Learned estimates of DFT results for possibly hypothetical materials.

We ran ML-r2SCAN on hexagonal YSc2Ru12Ga3 intermetallic (P6/mmm) and found that its predicted band gap E_g is 0.00 eV.